Surrogate-model predictions

ML-predicted r²SCAN+rVV10 predicts that cubic CoGa(110) on cubic LaPt₂(100) has an ideal work of separation of 2.78 J/m^2.
ML-predicted r²SCAN+rVV10 predicts that cubic GaSb(111)B on trigonal CaCd₂As₂(0001) has an ideal work of separation of 0.9 J/m^2.
ML-predicted r²SCAN+rVV10 gives I4/mmm VNi3(101) on I41/amd Mo2N(101) an ideal work of separation of 5.99 J/m^2.
ML-predicted r²SCAN+rVV10 predicts that P4/nmm LaCuOSe(100) on P63mc BeO(10-10) has an ideal work of separation of 0.98 J/m^2.